Learned estimates of DFT results for known or invented materials (not calculations).

crystal	symmetry	theory	remark	result
a-TiSiB (atomic ratio Ti:Si:B = 14:9:77)	-	ML-r2SCAN meta-GGA	a learned potential made the glass	average bond distance 2.15 Å
Ba3CoAl8O16	P-4m2	ML-r2SCAN+U and HSE06	-	refraction index 1.7